As a reference point, PbMg<sub>0.54</sub>Ta<sub>0.46</sub>O<sub>3</sub> (space group Pm-3m) has an ML-estimated elastic stiffness c_12 of 61 GPa.

As a reference point, Ni<sub>2</sub>MnFe has an ML-estimated elastic stiffness c_12 of 137 GPa.

As a reference point, Ho2Tc2O7 has an ML-estimated elastic stiffness c_12 of 122 GPa.

As a reference point, TeF has an ML-estimated elastic stiffness c_12 of 24.8 GPa.